rhombohedral Y6WO12(11-20)/cubic BeSe(111)A interface
functional: ML-r2SCAN+rVV10 with HSE06 band edges
valence band offset of Y6WO12 with respect to BeSe: -2.0 eV

hexagonal GaS(0001)/hexagonal AcBr3(10-10) interface
functional: ML-r2SCAN+rVV10 with HSE06 band edges
valence band offset of GaS with respect to AcBr3: 1.7 eV

rhombohedral CdCN2(11-20)/cubic GaSb(110) interface
functional: ML-r2SCAN+rVV10 with HSE06 band edges
valence band offset of CdCN2 with respect to GaSb: -1.7 eV

half-Heusler YPtSb(110)/cubic PbS(100) interface
functional: ML-r2SCAN+rVV10 with HSE06 band edges
valence band offset of YPtSb with respect to PbS: 1.0 eV

cubic RbF(100)/trigonal MgI2(0001) interface
functional: ML-r2SCAN+rVV10 with HSE06 band edges
valence band offset of RbF with respect to MgI2: -0.8 eV

hexagonal InGaO3(10-10)/ZnP2O6(10-1) (C2/m) interface
functional: ML-r2SCAN+rVV10 with HSE06 band edges
valence band offset of InGaO3 with respect to ZnP2O6: 1.1 eV

cubic KCl(100)/rhombohedral Bi2Te2S(0001) interface
functional: ML-r2SCAN+rVV10 with HSE06 band edges
valence band offset of KCl with respect to Bi2Te2S: -2.0 eV

hexagonal InN(10-10)/cubic SrTiO3(110) interface
functional: ML-r2SCAN+rVV10 with HSE06 band edges
valence band offset of InN with respect to SrTiO3: 1.5 eV

R-3c Ga2O3(10-11) on I-42d CuInSe2(110)
functional: ML-r2SCAN+rVV10 with HSE06 band edges
valence band offset of Ga2O3 with respect to CuInSe2: -3.1 eV

monoclinic LuTaO4(010)/PuBr3-type DyCl3(001) interface
functional: ML-r2SCAN+rVV10 with HSE06 band edges
remark: 4f levels left out
valence band offset of LuTaO4 with respect to DyCl3: -0.6 eV

X1-La2SiO5(010)/cubic Si(111) interface
functional: ML-r2SCAN+rVV10 with HSE06 band edges
valence band offset of La2SiO5 with respect to Si: -3.3 eV

P-3m1 CaMg2N2(10-11) on R-3m TlErS2(0001)
functional: ML-r2SCAN+rVV10 with HSE06 band edges
remark: 4f levels left out
valence band offset of CaMg2N2 with respect to TlErS2: 0.4 eV

hexagonal Ba4Ta2O9(0001)/tetragonal CuInSe2(101) interface
functional: ML-r2SCAN+rVV10 with HSE06 band edges
valence band offset of Ba4Ta2O9 with respect to CuInSe2: -1.3 eV

P42/mnm ZnF2(101) on I4/mmm Ca4Bi2O(001)
functional: ML-r2SCAN+rVV10 with HSE06 band edges
valence band offset of ZnF2 with respect to Ca4Bi2O: -5.2 eV

orthorhombic BeSiN2(010)/cubic GeTe(110) interface
functional: ML-r2SCAN+rVV10 with HSE06 band edges
valence band offset of BeSiN2 with respect to GeTe: -3.1 eV

orthorhombic La3TaO7(110)/rhombohedral MnTiO3(0001) interface, lattice match 2
functional: ML-r2SCAN+rVV10 with HSE06 band edges
valence band offset of La3TaO7 with respect to MnTiO3: -0.6 eV

tetragonal TeO2(101)/cubic InP(110) interface
functional: ML-r2SCAN+rVV10 with HSE06 band edges
valence band offset of TeO2 with respect to InP: -1.8 eV

cubic AgBr(100)/orthorhombic Au2O3(010) interface
functional: ML-r2SCAN+rVV10 with HSE06 band edges
valence band offset of AgBr with respect to Au2O3: 0.3 eV

orthorhombic SrSnO3(001)/orthorhombic BaH2(001) interface
functional: ML-r2SCAN+rVV10 with HSE06 band edges
valence band offset of SrSnO3 with respect to BaH2: -1.1 eV

orthorhombic As2O5(100)/monoclinic Ga2O3(100) interface
functional: ML-r2SCAN+rVV10 with HSE06 band edges
valence band offset of As2O5 with respect to Ga2O3: -0.9 eV

cubic CrN(100)/cubic KCl(100) interface
functional: ML-r2SCAN+rVV10 with HSE06 band edges
valence band offset of CrN with respect to KCl: 3.5 eV

Pnnm RuAs2(010) on P-6m2 InSe(0001), fit 2
functional: ML-r2SCAN+rVV10 with HSE06 band edges
valence band offset of RuAs2 with respect to InSe: 0.0 eV

Pm-3m LaAlO3(110) on P63/mmc BaAgSb(10-10)
functional: ML-r2SCAN+rVV10 with HSE06 band edges
valence band offset of LaAlO3 with respect to BaAgSb: -4.1 eV

monoclinic BaBiO3(001)/tetragonal CsN3(101) interface
functional: ML-r2SCAN+rVV10 with HSE06 band edges
valence band offset of BaBiO3 with respect to CsN3: 2.0 eV